Machine-learning estimates, not calculations

## P42/mnm RuO2(100) on P-62m Pd2Si(10-10)
ML-predicted r²SCAN+rVV10 results
work of separation (WoS): 2.23 J/m^2

## HfW₂(111)/Co₂AlSi₂(112̄0) interface
ML-predicted r²SCAN+rVV10 results
work of separation (WoS): 4.6 J/m^2

## ScPt₃(111)/MgCu₂(111) interface
ML-predicted r²SCAN+rVV10 results
work of separation (WoS): 3.62 J/m^2

## dirhodium phosphide (111)/tantalum disulfide (0001) interface
ML-predicted r²SCAN+rVV10 results
work of separation (WoS): 1.37 J/m^2